## P3Rb5Y [Pnma]
ML-DFT (r2SCAN) results
Poisson ratio (ν): 0.289

## Pt4Sb3Sr2Te [P-4m2]
ML-DFT (r2SCAN) results
imaginary part of the interband dielectric function at 2 eV: 12.4